Machine-learning estimates, not calculations

ML-r2SCAN+rVV10 run on Co(100) [Fm-3m] deposited on Ca4As2O(001) [I4/mmm] (remark: this method failed a lab check: work of separation) finished: work of separation = 1.4 J/m²
ML-r2SCAN+rVV10 run on I-4 Ni3P(101) on I4/mmm Pa(110) finished: work of separation = 4.2 J/m²
ML-r2SCAN+rVV10 run on YB4(001) [P4/mbm] deposited on Ba2ZrS4(001) [I4/mmm] (remark: this method failed a lab check: work of separation) finished: work of separation = 2.1 J/m²
ML-r2SCAN+rVV10 run on TmIn3(110) [Pm-3m] deposited on BP(110) [F-43m] (remark: this method failed a lab check: work of separation) finished: work of separation = 2.1 J/m²
ML-r2SCAN+rVV10 run on HfN(100) [Fm-3m] deposited on RbI(100) [Fm-3m] (remark: this method failed a lab check: work of separation) finished: work of separation = 0.4 J/m²
ML-r2SCAN+rVV10 run on Al(001) on SiC(11−20) (4H structure) (remark: this method failed its lab check) finished: work of separation = 2.6 J/m²
ML-r2SCAN+rVV10 run on BaSnO3(100) [Pm-3m] deposited on DyNiSb(100) [F-43m] finished: work of separation = 2.2 J/m²
ML-r2SCAN+rVV10 run on NbGa3(101) [I4/mmm] deposited on NiSi(111) [Pnma] finished: work of separation = 3.1 J/m²
ML-r2SCAN+rVV10 run on Re(0001) in contact with Ta-terminated ε-Fe2N-structured Ta2N(10−11) (remark: this method has passed no lab check, and failed one on pairs that react) finished: work of separation = 5 J/m²
ML-r2SCAN+rVV10 run on AcH2(110) [Fm-3m] deposited on BN(110) [F-43m] (remark: this method failed a lab check: work of separation) finished: work of separation = 1.1 J/m²
ML-r2SCAN+rVV10 run on Sr(001) in contact with FeB-structured TiSi(001) (remark: this method has passed no lab check, and failed one on pairs that react) finished: work of separation = 1.4 J/m²
ML-r2SCAN+rVV10 run on R-3m As(0001) on R-3m CaCN2(11-20) (remark: this method failed a lab check: work of separation) finished: work of separation = 0.4 J/m²